According to ML-r2SCAN, orthorhombic SrSc2AlAu2In3 (Amm2, orthorhombic) has a ρλ along the most favorable axis of 13 ×10⁻¹⁶ Ω m².
At the ML-r2SCAN level, tetragonal Y2Al2InBiPd10 (P4/mmm, tetragonal) shows a ρλ along the most favorable axis of 18 ×10⁻¹⁶ Ω m².
At the ML-r2SCAN level, hexagonal CsPd2Sb (P63/mmc, hexagonal) shows a ρλ along the most favorable axis of 12 ×10⁻¹⁶ Ω m².
At the ML-r2SCAN+rVV10 level, Y5Sb4Al (I4/mmm) shows a ρλ along the most favorable axis of 28 ×10⁻¹⁶ Ω m².
At the ML-r2SCAN level, tetragonal MgPt3Zn2 (P4/mmm, tetragonal) shows a ρλ along the most favorable axis of 10 ×10⁻¹⁶ Ω m².
According to ML-r2SCAN, Zr4Al8GaNiRh (Pm) has a ρλ along the most favorable axis of 20 ×10⁻¹⁶ Ω m².
At the ML-r2SCAN level, tetragonal Nb4Cr (I4/m, tetragonal) shows a ρλ along the most favorable axis of 5.8 ×10⁻¹⁶ Ω m².
According to ML-r2SCAN, Ho10Si8O3 (P6/mmm) has a ρλ along the most favorable axis of 25 ×10⁻¹⁶ Ω m².
According to ML-r2SCAN, trigonal Sc3NbP2C2 (P3m1, trigonal) has a ρλ along the most favorable axis of 29 ×10⁻¹⁶ Ω m².
According to ML-r2SCAN, Sr2Au3BGe4 (P-4m2) has a ρλ along the most favorable axis of 14 ×10⁻¹⁶ Ω m².
According to ML-r2SCAN+rVV10, La8Au4SSe3 (P-4) has a ρλ along the most favorable axis of 28 ×10⁻¹⁶ Ω m².
At the ML-r2SCAN level, monoclinic Y15Pd2Rh4 (C2/c, monoclinic) shows a ρλ along the most favorable axis of 28 ×10⁻¹⁶ Ω m².
At the ML-r2SCAN level, tetragonal InZr4Ta5 (P4/mmm, tetragonal) shows a ρλ along the most favorable axis of 8 ×10⁻¹⁶ Ω m².
According to ML-r2SCAN, hexagonal CaPt4Al6 (P-6m2, hexagonal) has a ρλ along the most favorable axis of 9 ×10⁻¹⁶ Ω m².
At the ML-r2SCAN level, rhombohedral Ce3Hf4Ta2Ga5 (R-3m, rhombohedral) shows a ρλ along the most favorable axis of 20 ×10⁻¹⁶ Ω m².
At the ML-r2SCAN+rVV10 level, Nb4BiOHf9 (R3m) shows a ρλ along the most favorable axis of 25 ×10⁻¹⁶ Ω m².